Estimates, from a fitted model

# ML-estimated low-frequency dielectric constant; ML-estimated modulus of rigidity [gigapascals]
NdZrTaO₆: 32 77
La₂MgPtO₆: 18 70
YbTiNbO6: 27 76
AgTa₀.₅₁Nb₀.₄₉O₃: 410 69
Ca₂CdSi₂O₇ (space group P4̄2₁m): 11 37.5
P₂SO₈: 5.4 21.6
Tb₃V₃SiO₁₄: 11 54
ErTiO₃: 15 75
OCl: 3.4 4.23
Ba3BN3: 22 17.8
SmTaSnO₆: 22 79
TeC₃OS₂Cl₇: 5.4 4.40
Ba₀.₁Sr₁.₉TbCe₀.₀₁₈NbO₆.₀₃₆: 30 71
Sr₀.₂₅Ca₂La₀.₇₅NbO₆ (space group P2₁/c): 29 66
YbH₂ClS₂: 10 18.7
PrOF: 14 58
PdBr: 10 11.5
Ba2.85Cd0.15CoNb2O9: 34 72
K6S2Mo4O21: 7.2 13.9
Nd₀.₈Pr₀.₂GaO₃ (space group Pnma): 21 86
SnOsS₄: 16 33.3
BaGa₄NiO₈: 11 47.2
AgBiWSO₈: 27 28.6
La₂BaTa₂O₉ (space group I4/mmm): 43 65